# ML estimates for known or invented materials (not calculations)

Crystal & Functional & Remark & Work of separation per unit area [J m-2] \\
\hline
orthorhombic Ru$_{5}$Si$_{3}$(100) on an orthorhombic LaYO$_{3}$(001) substrate & ML-r²SCAN+rVV10 & this method failed a lab check & 2.24 \\
cubic Mg$_{2}$Sn(111) on a rhombohedral AlF$_{3}$(0001) substrate, lattice match 2 & ML-r²SCAN+rVV10 & this method failed a lab check & 0.93 \\
orthorhombic PdGe(011) on a SiO$_{2}$(001) [P4$_{1}$2$_{1}$2] substrate & ML-r²SCAN+rVV10 & this method failed a lab check & 1.49 \\
delafossite PtCoO$_{2}$(0001) on an orthorhombic Ti$_{6}$Ge$_{5}$(010) substrate & ML-r²SCAN+rVV10 & this method failed a lab check & 5.93 \\
cubic Mo$_{3}$Si(100) on a rhombohedral BaTiO$_{3}$(11-20) substrate & ML-r²SCAN+rVV10 & this method failed a lab check & 1.86 \\
P4/nmm LaOBr(001) on P63/mmc NiSb(10-11) & ML-r²SCAN+rVV10 & this method failed a lab check & 0.52 \\
cubic ZrRu(100) on a tetragonal InGaSb$_{2}$(001) [zincblende (100)] substrate & ML-r²SCAN+rVV10 & this method failed a lab check & 3.04 \\
orthorhombic Ti$_{3}$B$_{4}$(001) on a c-BN(110) substrate & ML-r²SCAN+rVV10 & this method failed a lab check & 2.32 \\
rhombohedral Ti$_{2}$O$_{3}$(01-12) on a cubic IrP$_{3}$(100) substrate & ML-r²SCAN+rVV10 & this method failed a lab check & 1.66 \\
cubic InAs(100) on a rhombohedral KLaO$_{2}$(10-14) substrate & ML-r²SCAN+rVV10 & this method failed a lab check & 0.75 \\
orthorhombic YGe(001) on a hexagonal WSe$_{2}$(0001) substrate & ML-r²SCAN+rVV10 & this method failed a lab check & 0.57 \\
hexagonal MoSe$_{2}$(0001) on a defect chalcopyrite ZnAl$_{2}$Se$_{4}$(100) substrate & ML-r²SCAN+rVV10 & this method failed a lab check & 0.15 \\